Surrogate-model predictions

Task: estimate the estimated HSE06 result for a B_In substitution paired with substitutional C on the In sublattice in In0.5Ga0.5As, with In and Ga in alternate (001) planes (the real alloy is mostly random).
Answer: fixed-charge binding energy (q = +1) -0.07 eV

Q: What does estimated HSE06 give for the nearest-neighbour pair of a single Ca vacancy and Sc substituting for Ca in cubic CaF2?
A: The binding energy of the neutral pair is 7.11 eV.

Q: What does estimated HSE06 give for the Na_Si-O_i complex in β-Si3N4 [P63/m]?
A: The binding energy at E_F = the conduction band's bottom is -1.67 eV.

Q: What does ML-estimated HSE06 give for a nearest-neighbor pair of tungsten in place of one gallium atom and selenium on the oxygen site in β-Ga2O3?
A: The complex binding energy for total charge +3 is -0.04 eV.

Q: What does ML-estimated HSE06 give for Be at an interstitial site directly beside one Mg atom in place of a host Cd atom in zinc-blende CdTe [F-43m]?
A: The reaction energy gain for Mg_Cd(0) + Be_i(+2) → Mg_Cd–Be_i(+2) is 0.09 eV.

Q: What does ML-estimated HSE06 give for a complex of a C_i interstitial and a Li atom at an interstitial site in 4H-SiC [P63mc]?
A: The binding energy at E_F = the valence band's top is -0.57 eV.

Q: What does surrogate HSE06 give for interstitial Cr with an extra F atom between lattice sites as its nearest neighbour in diamond-cubic Ge?
A: The equilibrium binding energy at the conduction band's bottom is 0.64 eV.

Q: What does surrogate HSE06 give for the Ca_Ti-V_Ti complex in anatase TiO2?
A: The equilibrium binding energy at the host's own trapped hole's level is 0.76 eV.

Q: What does ML-estimated HSE06 give for one Y atom in place of a host Ga atom and Sn at a site normally held by Ga on neighbouring sites in InGaZnO4 [P2/m] (an ordered alloy)?
A: The binding energy (positive if they attract) (Sn_Ga(+1) + Y_Ga(0) → Sn_Ga–Y_Ga(+1)) is 0.03 eV.

Q: What does ML-estimated HSE06 give for Al on Mo's site next to a vacancy of S in bulk 2H-MoS2?
A: The binding energy of the complex formed via Al_Mo(-2) + v_S(0) → Al_Mo–v_S(-2) is 0.58 eV.

Q: What does estimated HSE06 give for the Ge_Ga-O_P complex in zinc-blende GaP?
A: The binding energy with the Fermi level at mid-gap is 0.61 eV.

Task: estimate the ML-HSE06 result for the Mg_Ga-Sr_Ga pair in wurtzite GaN.
Answer: binding energy (positive if they attract) (between neutral defects) 0.84 eV

Task: estimate the surrogate HSE06 result for a single O atom replacing Ge paired with the P_Si substitutional defect at nearest-neighbour distance in zinc-blende SiGe [F-43m] (an ordered alloy).
Answer: binding energy of the neutral pair 1.37 eV

Q: What does estimated HSE06 give for a W_Hf substitution beside beryllium in place of one hafnium atom in monoclinic HfO2 [P21/c]?
A: The binding energy evaluated at mid-gap is 1.37 eV.

Q: What does ML-predicted HSE06 give for Be substituting for Si next to an extra, interstitial Cu atom in α-quartz SiO2?
A: The E_B (neutral) is 7.4 eV.

Q: What does estimated HSE06 give for substitutional P on the O site adjacent to one C atom in an interstitial position in α-Al2O3?
A: The complex binding energy for total charge +1 is 2.63 eV.

Q: What does ML-HSE06 give for one Zn atom in an interstitial position paired with the P_O substitutional defect at nearest-neighbour distance in wurtzite ZnO [P63mc]?
A: The binding energy of the pair in charge state +2 is 0.74 eV.

Task: estimate the ML-HSE06 result for the Nb_Sn-Sr_Sn complex in rutile SnO2.
Answer: complex binding energy, Nb_Sn(+1) + Sr_Sn(-2) → Nb_Sn–Sr_Sn(-1) 1.31 eV

Task: estimate the surrogate HSE06 result for Mn at an interstitial site and Se on the N sublattice side by side in cubic BN.
Answer: binding energy with pair and constituents neutral 1.99 eV

Q: What does estimated HSE06 give for interstitial nitrogen beside a C_S substitution in zinc-blende ZnS [F-43m]?
A: The neutral binding energy is 2.41 eV.

Task: estimate the ML-HSE06 result for one La atom in place of a host Ga atom and Te substituting for As on neighbouring sites in zinc-blende GaAs.
Answer: stabilization energy of the pair in La_Ga(0) + Te_As(+1) → La_Ga–Te_As(+1) 0.05 eV

Task: estimate the ML-HSE06 result for the nearest-neighbour configuration of interstitial Cl and an interstitial Cu atom in diamond (C).
Answer: binding energy associated with Cl_i(-1) + Cu_i(0) → Cl_i–Cu_i(-1) 2.02 eV

Q: What does surrogate HSE06 give for strontium substituting for boron beside arsenic replacing a boron atom in cubic BAs [F-43m]?
A: The neutral complex dissociation energy is 0.98 eV.

Q: What does estimated HSE06 give for a complex of Ag replacing a Si atom and S on the Si site in silicon?
A: The binding energy with the Fermi level at mid-gap is 2.09 eV.